{"formula": "monolayer PdSe2 on an Al(100) electrode", "xc": "ML-r²SCAN+rVV10", "unrelaxed W_sep [J m⁻²]": 3.7}
{"formula": "monolayer Bi2Se3 on a Nb(110) electrode", "xc": "ML-r²SCAN+rVV10", "unrelaxed W_sep [J m⁻²]": 5.3}
{"formula": "monolayer Bi2Se3 on a TaC(100) electrode", "xc": "ML-r²SCAN+rVV10", "unrelaxed W_sep [J m⁻²]": 0.7}
{"formula": "monolayer α-In2Se3 (tetrahedral In down) on a VTe2 electrode", "xc": "ML-r²SCAN+rVV10", "unrelaxed W_sep [J m⁻²]": 0.2}